Values estimated by a neural network for possibly hypothetical materials.

the monoclinic CrNi3Rh2(001) surface [C2/m, no. 12] was studied in ML-r2SCAN, where its vacuum work function equals 4.65 eV.

Within ML-r2SCAN, the (001) surface of WRu2Ni [Cmcm] is found to have a vacuum work function of 4.93 eV.

the orthorhombic HfAgIn2(170) surface [Cmcm, no. 63] was studied in ML-r2SCAN, where its vacuum work function equals 4.21 eV.

Within ML-r2SCAN, the hexagonal Nb4SnC3(21-30) surface [P6_3/mmc, no. 194] is found to have a vacuum work function of 3.55 eV.